All results below come from a machine-learned surrogate that estimates what the named method would give; none is a calculation or measurement. Some random noise has been added.

Property: binding energy (positive if they attract) (between neutral defects); system: the Cd<sub>Ge</sub>-Fe<sub>i</sub> associate in zincblende GeSi (F-43m, No. 216, an ordered alloy); surrogate HSE06 value: 1.4 eV.
When the Ca_Si-H_Si associate in diamond cubic elemental silicon (Fd-3m, no. 227) is treated with surrogate HSE06, the association energy (neutral pair from neutral constituents, positive if bound) is about 3.2 eV.
The short answer is that the surrogate HSE06 complex binding energy (isolated defects minus complex) for neutral defects for the sulfur–yttrium complex (S_Ge–Y_Ge) in germanium is about 2.7 eV.
The stepwise interstitial binding energy obtained with surrogate HSE06 for a single W interstitial attached to the vacancy-dopant cluster AlV in Ge (remark: all defects neutral) is about 2.6 eV.
With surrogate HSE06, the capture energy (drop in energy on adding one neutral interstitial to the neutral cluster) for interstitial C bound to a vacant site bordered by one Sb in substitutional positions in diamond-cubic Ge is 3.9 eV.
The short answer is that the surrogate HSE06 E_bind (neutral defects, energy cost of separating the pair) for Sb on Si's site next to interstitial Zn in zinc-blende SiGe (F-43m, an ordered alloy) is 0.2 eV.
The surrogate HSE06 data give the binding energy of the complex (neutral pair from neutral constituents, positive = bound) for As on Ge's site next to interstitial Nb in zinc-blende SiGe (F-43m, an ordered alloy) as about 0.5 eV.
Surrogate HSE06 | an interstitial vanadium atom attached to a vacancy with three S on neighbouring lattice sites in diamond cubic Si | neutral-interstitial binding energy | 1.6 eV
Modelling an interstitial Nb atom bound to the vacancy-dopant cluster GaV in diamond-cubic Ge (Fd-3m) with surrogate HSE06, one finds that the neutral-interstitial binding energy is 2.82 eV.
Result for a vacancy decorated with two N on adjacent substitutional sites in germanium after capturing one F atom in an interstitial position, surrogate HSE06 level, interstitial binding energy (relative to the existing neutral cluster and a distant neutral interstitial, positive if bound): about 2.0 eV.
For the binding energy for neutral pair from neutral constituents (isolated defects minus complex) for a pair made of a Co atom occupying a Ge lattice site and an interstitial Cu atom in zinc-blende Si<sub>0.5</sub>Ge<sub>0.5</sub> (ordered alloy), the surrogate HSE06 value is 1.69 eV.
If you need the interstitial detachment energy (cost of moving the added interstitial far from the cluster, all species neutral) for Si-I containing one Cl atom in an interstitial position attached to the vacancy-centred Se4V cluster, surrogate HSE06 gives 1.4 eV.
The predicted binding energy (positive means attraction) for neutral pair from neutral constituents for the Sr–Pt complex (Sr$_{\mathrm{Si}}$–Pt$_{\mathrm{i}}$) in zincblende SiGe (an ordered alloy), using surrogate HSE06, is 2.8 eV.
When the complex formed when the Ag_i defect joins a single GaV defect in diamond cubic Si (Fd-3m) is treated with surrogate HSE06, the trapping energy (energy released when the neutral cluster binds one more neutral interstitial) is 4.7 eV.
The surrogate HSE06 number for the neutral-interstitial binding energy of Cl at an interstitial site added to the dopant-decorated vacancy Si4V in α-Ge is about 2.3 eV.
